A fitted model's guesses (not first-principles results).

Within an ML model of the study of adsorption in HSE06+D4 (starting from r²SCAN's structures), the (131) surface of YRu2BC [Cmcm] is found to have an energy change on oxygen adsorption using the HSE06 hybrid functional with Grimme's D4 dispersion of -1.64 eV.
The (001) surface of In$_3$CuSr [I4mm] was studied in ML-DFT-r2SCAN, where its E$_{ad}$ of O using r²SCAN equals -1.00 eV.